Estimates, from a fitted model

Columns: ML-estimated shear modulus [GPa]; ML-estimated volume per atom [Å³]; ML-estimated bulk modulus [GPa]
LaCu2B2: 60 14.33 112
Zr$_{2}$Al$_{2}$O$_{7}$: 117 10.59 203
ScAsS$_{4}$: 14.5 23.0 27.0
SiNiF6: 43.3 11.08 39.9
YNdO$_{3}$: 72 14.72 149
Cd$_{2}$Ge: 25.9 22.7 59
O$_{0.99}$C$_{0.01}$: 4.40 14.20 4.91
Hf$_{3}$GeC$_{2}$: 125 14.50 201
YbIr$_{0.5}$Ni$_{1.5}$: 51 15.53 147